NbN (space group P-6m2), N and Nb on each other's sites, charge: 0; ML-r2SCAN meta-GGA; close anti-site pair energy: 15.22 eV
melt-quenched amorphous B9Co23Fe43W25; ML-r2SCAN meta-GGA (remark: a learned potential made the glass; the modulus is about 15% above a fully relaxed glass's); E-modulus: 177 GPa
In24CrSi23O72 (space group C2); ML-r2SCAN meta-GGA; optical dielectric constant calculated with r2SCAN: 3.76
Ir (001)/Sn-terminated orthorhombic perovskite-structured SrSnO3 (010); ML-r²SCAN+rVV10 with HSE06 band edges; n-type Schottky barrier: 1.37 eV
Na(110) on TiSi2(001) (C54 structure); ML-r²SCAN+rVV10 (remark: this method failed a lab check); work of separation W_sep: 1.03 J m⁻²
minrecordite (CaZnC2O6), W substitutional on Zn (W(Zn)), in the growth that favours it most; ML-r²SCAN with HSE06 band edges (remark: further charges may be stable); defect formation energy at mid-gap: 1.96 eV
glassy S17Se78Si5; ML-r²SCAN+rVV10 (remark: a learned potential made the glass); E-modulus: 11.0 GPa
Pt2CuCaO6 (space group No. 71); ML-r²SCAN+U; modulus of rigidity (G): 65 GPa
glassy Si0.52Mg0.39Ti0.09O1.61; ML-r²SCAN with HSE06's shift (remark: a learned potential made the glass; this method failed a lab check); predicted Tauc optical gap: 4.49 eV
CsFe2Te2 (space group P-6); ML-r²SCAN+rVV10; formation energy: -0.43 eV per atom
Ti5In3Ca2 (space group No. 72); ML-r2SCAN meta-GGA; compression modulus: 65 GPa
AlGaAg2Y4(01-12) surface (space group No. 166); ML-RPBE; RPBE-calculated hydrogen adsorption energy ΔE_H*: -0.72 eV